Estimated by a model fitted to DFT

compound, symmetry, system, theory, result
4H-SiC, P63mc, "extra, interstitial Ni atom beside Bi on the Si site", ML-estimated HSE06, binding energy (positive if they attract) (between neutral defects) 0.57 eV
monoclinic HfO2, P21/c, substitutional Te on the O sublattice paired with a Hf vacancy, ML-predicted HSE06, binding energy for Te_O(+4) + v_Hf(0) → Te_O–v_Hf(+4) 8.21 eV
ZB GaAs, -, In_Ga-Na_i pair, ML-HSE06, association energy for In_Ga(0) + Na_i(+1) → In_Ga–Na_i(+1) 0.04 eV
monoclinic ZrO2, P21/c, Mo on the Zr sublattice as a nearest neighbour of the Zr-on-O substitution, ML-predicted HSE06, binding energy with pair and constituents neutral 1.84 eV